ML-HSE06 hybrid DFT gives Cs2K3B6S2BrO17 in Cm an estimated band gap of 5.99 eV.

ML-HSE06 hybrid DFT gives NaLiSiSe$_{3}$ in Pna2$_{1}$ an estimated band gap of 3.51 eV.

ML-HSE06 hybrid DFT gives C$_{20}$H$_{28}$F$_{2}$PdN$_{8}$O$_{12}$ in P$\bar{1}$ an estimated band gap of 3.80 eV.

ML-HSE06 hybrid DFT gives Pt$_{2}$GaP in P2$_{1}$/c an estimated band gap of 0.00 eV.

ML-HSE06 hybrid DFT gives Nd3Ti2Ge4N11 in P4bm (remark: 4f levels left out) an estimated band gap of 3.46 eV.

ML-HSE06 hybrid DFT predicts that CsZrSe$_{2}$F in P2$_{1}$/m has an estimated band gap of 2.07 eV.

ML-HSE06 hybrid DFT predicts that Na4Li8Sn14O7 in I-42m has an estimated band gap of 0.50 eV.

ML-HSE06 hybrid DFT predicts that RbSbO$_{2}$ in P3$_{1}$21 has an estimated band gap of 3.36 eV.

ML-HSE06 hybrid DFT predicts that ZrFe$_{2}$SiO$_{7}$ in P$\bar{1}$ has an estimated band gap of 3.63 eV.

ML-HSE06+D3 predicts that tavorite-type LiAl(PO$_{4}$)F has an estimated band gap of 8.45 eV.

ML-HSE06 hybrid DFT gives MgBeZn2Cu2O6 in P21 an estimated band gap of 3.06 eV.

ML-HSE06 hybrid DFT predicts that Cs$_{4}$NiBiCl$_{12}$ in Cmmm has an estimated band gap of 0.90 eV.

ML-HSE06 hybrid DFT predicts that As$_{4}$SiS$_{2}$ in Cmcm has an estimated band gap of 0.87 eV.

ML-HSE06 hybrid DFT gives Zr$_{5}$Ti$_{6}$Zn$_{11}$N$_{22}$ in P$\bar{1}$ an estimated band gap of 2.42 eV.

ML-HSE06 hybrid DFT predicts that C$_{4}$S$_{3}$I$_{2}$ in Cmcm has an estimated band gap of 2.65 eV.

ML-HSE06 hybrid DFT gives TiMnGe$_{3}$O$_{9}$ in I$\bar{4}$2m an estimated band gap of 3.24 eV.